TiSe/ZnO(000-1) contact; ML-r2SCAN; interfacial energy σ -2.89 J m-2